Surrogate-model predictions

When Ni_C–V_C pair, q = 0 in SiC (4H) is calculated with surrogate HSE06, the migration barrier is 3.81 eV.
We ran surrogate hybrid DFT (HSE06) on Sb on Si's site next to vanadium (V, which isn't a vacancy) on Si's site in diamond cubic Si (Fd-3m) (remark: shallow levels aren't counted) and found that its transition level above valence band (+1/0) is 0.49 eV.
We ran ML-estimated HSE06 on Ca_Cd + V_Cd complex [-2] in CdTe (F-43m) (zinc-blende) and found that its migration barrier is 1.33 eV.
We ran ML-HSE06 on a complex of the C interstitial and Se occupying one O site at nearest-neighbour separation in monoclinic HfO2 (P21/c) and found that its reaction energy gain for Se_O(+4) + C_i(+4) → Se_O–C_i(+8) is -2.41 eV.
We ran estimated HSE06 on Y on Sn's site next to Zr on Sn's site in rutile SnO2 (P42/mnm) and found that its complex binding energy with E_F at the conduction band's bottom is 0.19 eV.
We ran estimated r2SCAN on the 0 state of the Si_Zn–V_Zn complex in ZnSe (zinc-blende) and found that its rate-limiting migration barrier is 2.1 eV.
We ran ML-predicted r2SCAN on Se in interstitial configuration [+2] in zinc-blende InP and found that its migration enthalpy is 1.2 eV.
We ran ML-estimated HSE06 on Mo on La's site next to interstitial H in rhombohedral LaAlO3 and found that its neutral binding energy is 1.9 eV.
When substitutional Sb on the Zr sublattice next to an extra, interstitial H atom in monoclinic ZrO2 is calculated with surrogate HSE06, the binding energy evaluated at the conduction band's bottom is 0.04 eV.
We ran ML-predicted HSE06 on the 1NN complex of P on the As sublattice with one W atom in place of a host B atom in zinc-blende BAs and found that its binding energy (positive if they attract) (P_As(0) + W_B(0) + e⁻ → P_As–W_B(-1)) is 0.53 eV.
We ran ML-estimated HSE06 on a complex of an extra, interstitial hydrogen atom and a Li_i interstitial in zinc-blende GaP and found that its neutral binding energy is 2.21 eV.
We ran ML-estimated HSE06 on a nearest-neighbor pair of Sn at an Al site and a Ca_Al substitution in α-Al2O3 and found that its energy released by the reaction Ca_Al(-1) + Sn_Al(+1) → Ca_Al–Sn_Al(0) is 0.62 eV.